Estimated by a model fitted to DFT

Calculations on the complex formed by lithium at an interstitial site and interstitial tin in alpha-tin monoxide with ML-predicted HSE06 yield a binding energy Eb (neutral defects, isolated defects minus complex) of 0.32 eV.